Surrogate-model predictions

- Fm-3m CaF2(111) on P-3m1 MgBe2N2(0001): estimated r2SCAN+rVV10 separation work 0.52 J/m^2
- SrNbO3 (010) on top of ZrSi2 (010): estimated r2SCAN+rVV10 separation work 2.55 J/m^2
- V2GaC (0001) on top of AgCuS (001): estimated r2SCAN+rVV10 (remark: this method failed a lab check: work of separation) separation work 3.37 J/m^2
- HfMo2 (110) on top of YB2 (10-11): estimated r2SCAN+rVV10 separation work 3.58 J/m^2